# Estimates from a network trained on simulations

orthorhombic Sb2S3(101)/monoclinic Ta2O5(100) junction, fit 3 by ML-r2SCAN+rVV10 with HSE06 band edges => valence-band edge of Sb2S3 above that of Ta2O5 2.57 eV
rhombohedral LiRhO2(0001)/cubic La2O3(110) junction by ML-r2SCAN+rVV10 with HSE06 band edges => valence-band edge of LiRhO2 above that of La2O3 0.72 eV
F-43m BN(110) on P-3m1 BaZn2As2(0001) by ML-r2SCAN+rVV10 with HSE06 band edges => valence-band edge of BN above that of BaZn2As2 -3.16 eV
Pm-3m SrZrO3(110) on F-43m GaN(110) by ML-r2SCAN+rVV10 with HSE06 band edges => valence-band edge of SrZrO3 above that of GaN -1.43 eV
tetragonal PdSe(110)/rhombohedral GeTe(11-20) junction by ML-r2SCAN+rVV10 with HSE06 band edges => valence-band edge of PdSe above that of GeTe -0.81 eV
Pnma CaTiO3(010) on P-3m1 CaMg2As2(0001) by ML-r2SCAN+rVV10 with HSE06 band edges => valence-band edge of CaTiO3 above that of CaMg2As2 -3.38 eV
monoclinic Y2GeO5(110)/cubic GeTe(110) junction by ML-r2SCAN+rVV10 with HSE06 band edges => valence-band edge of Y2GeO5 above that of GeTe -4.13 eV
tetragonal AgLaOS(001)/tetragonal BaTiO3(110) junction, fit 2 by ML-r2SCAN+rVV10 with HSE06 band edges => valence-band edge of AgLaOS above that of BaTiO3 2.19 eV
cubic BaO(100)/Cd2SnO4(001) [Imma] [spinel (100)] junction by ML-r2SCAN+rVV10 with HSE06 band edges => valence-band edge of BaO above that of Cd2SnO4 0.88 eV
orthorhombic Ca2Si(100)/monoclinic HfSe3(001) junction by ML-r2SCAN+rVV10 with HSE06 band edges => valence-band edge of Ca2Si above that of HfSe3 0.50 eV
rhombohedral KLaO2(10-14)/orthorhombic AlGaN2(100) [wurtzite (11-20)] junction by ML-r2SCAN+rVV10 with HSE06 band edges => valence-band edge of KLaO2 above that of AlGaN2 -1.63 eV
R-3m KBiS2(10-14) on F-43m LiAlGe(110) by ML-r2SCAN+rVV10 with HSE06 band edges => valence-band edge of KBiS2 above that of LiAlGe -2.21 eV
P3121 B2O3(01-11) on F-43m TmNiSb(100), fit 2 by ML-r2SCAN+rVV10 with HSE06 band edges (remark: 4f levels left out) => valence-band edge of B2O3 above that of TmNiSb -5.88 eV
Fm-3m Na2O(110) on Fd-3m Si(100) by ML-r2SCAN+rVV10 with HSE06 band edges => valence-band edge of Na2O above that of Si -3.07 eV
Pnma LaAsTe(100) on Fm-3m LuN(100), fit 2 by ML-r2SCAN+rVV10 with HSE06 band edges => valence-band edge of LaAsTe above that of LuN 0.85 eV
R-3m RbSmO2(0001) on I-42d CuGaS2(110), fit 2 by ML-r2SCAN+rVV10 with HSE06 band edges (remark: 4f levels left out) => valence-band edge of RbSmO2 above that of CuGaS2 1.22 eV
F-43m InSb(111)B on P63/m LaBr3(10-10), fit 2 by ML-r2SCAN+rVV10 with HSE06 band edges => valence-band edge of InSb above that of LaBr3 3.22 eV
orthorhombic CaTiO3(010)/cubic Ge(100) junction by ML-r2SCAN+rVV10 with HSE06 band edges => valence-band edge of CaTiO3 above that of Ge -3.50 eV
fluorite-type HgF2(110)/perovskite GdGaO3(001) junction by ML-r2SCAN+rVV10 with HSE06 band edges (remark: 4f levels left out) => valence-band edge of HgF2 above that of GdGaO3 -1.34 eV
cubic CaO(100)/cubic LaAlO3(110) junction, fit 2 by ML-r2SCAN+rVV10 with HSE06 band edges => valence-band edge of CaO above that of LaAlO3 1.35 eV
rhombohedral Ge4As2Te7(0001)/orthorhombic Sb2S3(100) junction by ML-r2SCAN+rVV10 with HSE06 band edges => valence-band edge of Ge4As2Te7 above that of Sb2S3 1.16 eV
tetragonal CdGeAs2(100)/orthorhombic AlGaN2(010) [wurtzite (10-10)] junction by ML-r2SCAN+rVV10 with HSE06 band edges => valence-band edge of CdGeAs2 above that of AlGaN2 2.16 eV
Pnma BaSi2O5(100) on R-3c Ga2O3(01-12) by ML-r2SCAN+rVV10 with HSE06 band edges => valence-band edge of BaSi2O5 above that of Ga2O3 -0.76 eV
cubic HfO2(111)/orthorhombic BaI2(001) junction by ML-r2SCAN+rVV10 with HSE06 band edges => valence-band edge of HfO2 above that of BaI2 -1.70 eV